Crystal  Symmetry  System  Functional  Remark  Result
a-Te-Si-Bi-O (cation ratio Te:Si:Bi = 62:31:7)  -  -  ML-r²SCAN  a learned potential made the glass  static dielectric constant 14.8
Tl2Pb3I8  C2/m  (100)-oriented surface  an ML model of the study of adsorption in HSE06+D4 (starting from r²SCAN's structures)  -  H adsorption energy (HSE06+D4) 1.44 eV
Sr2ZrCrO6  P2_1/c  -  ML-r²SCAN+U  -  hole mass 5.3 m_0
double perovskite Sr2ZnMoO6  I4/m  antimony substitutional on molybdenum  ML-r²SCAN with HSE06 band edges  further charges may be stable  E(0/+) - E_VBM 0.64 eV
SrCaSn  Pnma  interstitial H, in the growth that favours it most  ML-r²SCAN with HSE06 band edges  further charges may be stable  formation energy with the Fermi level at midgap 0.63 eV
Sc4Tl2Zn2Se11  P-1  interstitial zinc  ML-HSE  further charges may be stable  E(0/+) - E_VBM 1.22 eV
Sr3RuC4  C2/m  -  ML-r²SCAN  -  estimated energy gap 0.00 eV
TlPt2Se3  P-3m1  -  ML-r²SCAN  -  isotope-pure κph at room temperature, averaged over directions (BTE, r2SCAN) 2.64 W/mK
La5Rh2Ag2  Cmce  -  ML-r²SCAN  -  estimated energy gap 0.00 eV
WS2  R3m  chlorine substitutional on sulfur  ML-HSE  further charges may be stable  E(-/0) - E_VBM 1.51 eV
a-Si30.2La2.8Al2.1O59N5.8  -  -  an ML model of a learned potential  -  density ρ 2.66 g/cm^3
a-Ta16.6Si11.8La6.2O47.1N18.3  -  -  an ML model of a learned potential  -  density ρ 6.04 g/cm^3
InxGa1−xAs (x = 0.25)/In0.0625Al0.9375As0.8125Sb0.1875 heterojunction grown on In0.375Al0.625As(001)  -  -  ML-HSE06 + SOC  this method failed a lab check  valence band offset ΔEv (positive if lower in In0.0625Al0.9375As0.8125Sb0.1875) 0.29 eV
Ca2In on Si(110)  -  -  ML-r²SCAN with HSE06 band edges  this method failed a lab check  electron Schottky barrier 0.49 eV
amorphous Lu/Si-doped ZrO2 (16 cation % Lu and 6 cation % Si)  -  -  ML-r²SCAN  a learned potential made the glass  static dielectric constant 21.0
C18H17N3O  P2_1  -  ML-HSE06 with spin-orbit coupling where it matters, over all directions  -  conduction-band effective mass 5.8 m_0